Surrogate-model predictions

3C-SiC, mobile interstitial Ti with charge +2 by ML-predicted r2SCAN → long-range migration barrier 2.68 eV